1. Ca2Mg2P2O in No. 139, (001) face: ML-r2SCAN+rVV10 ionization potential 3.48 eV
2. ScGaO3 in No. 5, (100) face: ML-r2SCAN+U ionization potential 6.89 eV
3. Ruddlesden-Popper Ti3Ca4O10, (001) face: ML-r2SCAN ionization potential 4.62 eV
4. samarium orthoborate in No. 15, (010) face: ML-r2SCAN (remark: 4f levels left out) ionization potential 6.25 eV
5. LaBi2O4Br in P21/c, (001) surface: ML-r2SCAN ionization potential 6.79 eV
6. GaNaSe2 in No. 92, (001) face: ML-r2SCAN+rVV10 ionization potential 5.32 eV
7. KSi2N3 in No. 36, (110) face: ML-r2SCAN ionization potential 3.36 eV
8. ordered Ga0.5Al0.5BO3 in No. 14, (10-1) face: ML-r2SCAN ionization potential 7.68 eV
9. LaY(PO4)2 in P-3m1, (01-13) surface: ML-r2SCAN ionization potential 6.91 eV
10. Mo3HfCs2O12 in No. 5, (100) face: ML-r2SCAN ionization potential 6.91 eV
11. VKH3 in No. 221, (110) face: ML-r2SCAN+rVV10 ionization potential 3.18 eV
12. VBaRbS4 in No. 11, (001) face: ML-r2SCAN+rVV10 ionization potential 4.61 eV
13. SnMn2S4 in No. 65, (131) face: ML-r2SCAN+rVV10 ionization potential 5.59 eV
14. GaMg2AgSe4 in No. 121, (102) face: ML-r2SCAN+rVV10 ionization potential 5.86 eV
15. Cs2OHBr in No. 11, (100) face: ML-r2SCAN ionization potential 4.92 eV
16. Ba4NaB3N6 in No. 229, (310) face: ML-r2SCAN ionization potential 2.26 eV
17. full-Heusler AuBa2Sb, (111) face: ML-r2SCAN+rVV10 ionization potential 2.95 eV
18. Lu16O23 in No. 1, (001) face: ML-r2SCAN+U ionization potential 3.53 eV
19. MoInSr2O6 in No. 139, (001) face: ML-r2SCAN+U ionization potential 3.04 eV
20. TaCuAg2S4 in No. 111, (100) face: ML-r2SCAN ionization potential 4.56 eV
21. RaGeO3 in No. 194, (11-22) face: ML-r2SCAN ionization potential 5.03 eV
22. K6NbTlAs4 in Pnma, (201) surface: ML-r2SCAN ionization potential 2.54 eV
23. C19H15O2P in P-1, (-112) surface: ML-r2SCAN ionization potential 5.69 eV
24. Pb4Ca3Se7 in No. 166, (01-15) face: ML-r2SCAN+rVV10 ionization potential 4.60 eV
25. WLaO4Cl in No. 14, (100) face: ML-r2SCAN ionization potential 8.60 eV
26. CaB2TeO6 in No. 33, (001) face: ML-r2SCAN ionization potential 6.63 eV
27. CaFe2Nb2P6O24 in No. 148, (0001) face: ML-r2SCAN+U ionization potential 7.82 eV
28. C15H12N4O in No. 2, (001) face: ML-r2SCAN ionization potential 5.31 eV
29. PdFeTeO6 in No. 5, (11-1) face: ML-r2SCAN+U ionization potential 6.39 eV
30. ordered CdSiAs0.5P1.5 in No. 5, (100) face: ML-r2SCAN ionization potential 5.43 eV
31. Rb2Mg3SiP4 in C222, (010) surface: ML-r2SCAN ionization potential 1.93 eV
32. lithium scandium oxide in No. 141, (001) face: ML-r2SCAN ionization potential 4.97 eV